Output of a DFT surrogate for known or invented materials

[ML-r²SCAN+rVV10] chalcopyrite AgGaTe2 (remark: without LO-TO splitting): ω_max(Γ) = 204 cm-1
[ML-r²SCAN+U] Al1 Fe1 Mg1 O4 [No. 91] (remark: without LO-TO splitting): ω_max(Γ) = 742 cm-1
[ML-r²SCAN+U] Mo1 O3 Zn1 [No. 14] (remark: without LO-TO splitting): ω_max(Γ) = 732 cm-1
[ML-r2SCAN meta-GGA] B2 F1 Gd1 O4 [No. 14] (remark: without LO-TO splitting): ω_max(Γ) = 1395 cm-1
[ML-r2SCAN meta-GGA] Bi4 Cs2 In2 Mg3 Sb6 [No. 148] (remark: without LO-TO splitting): ω_max(Γ) = 242 cm-1
[ML-r2SCAN meta-GGA] Ba2 Ge2 Hf1 O8 [No. 100] (remark: without LO-TO splitting): ω_max(Γ) = 885 cm-1
[ML-r²SCAN+rVV10] Ca2 Cd1 F6 [No. 189] (remark: without LO-TO splitting): ω_max(Γ) = 425 cm-1
[ML-r²SCAN+U+rVV10] Br3 Fr1 Mn1 [No. 185] (remark: without LO-TO splitting): ω_max(Γ) = 215 cm-1
[ML-r²SCAN+rVV10] Cd1 Fr2 Gd2 S6 Zn1 [No. 2] (remark: without LO-TO splitting): ω_max(Γ) = 332 cm-1
[ML-r²SCANh] Ba2 O8 Si3 [No. 12] (remark: without LO-TO splitting): ω_max(Γ) = 1010 cm-1
[ML-r2SCAN meta-GGA] H12 Ir1 K4 Rb2 Rh1 [No. 205] (remark: without LO-TO splitting): ω_max(Γ) = 2068 cm-1
[ML-r²SCAN+rVV10] K2 O3 Te1 [No. 150] (remark: without LO-TO splitting): ω_max(Γ) = 774 cm-1
[ML-r2SCAN meta-GGA] Ba3NaAlO10 [I-42d] (remark: without LO-TO splitting): ω_max(Γ) = 933 cm-1
[ML-r2SCAN meta-GGA] ZrSn2O6 [P42/mnm] (remark: without LO-TO splitting): ω_max(Γ) = 771 cm-1
[ML-r²SCANh] As3 O25 S5 V2 [No. 2] (remark: without LO-TO splitting): ω_max(Γ) = 1316 cm-1
[ML-r2SCAN meta-GGA] Bi1 N1 Sb1 Sr4 [No. 63] (remark: without LO-TO splitting): ω_max(Γ) = 353 cm-1